# Predictions of a model fitted to DFT for known or invented materials

According to ML-r2SCAN+rVV10, 65.9SnO2-11.7Ga2O3-22.3ZnO glass (mol%) (remark: a learned potential made the glass) has a density (d) of 6.23 g/cm³.

According to ML-r2SCAN meta-GGA, Rh2Ge3Se3 [R-3, #148] has a me* of 1.01 m_0.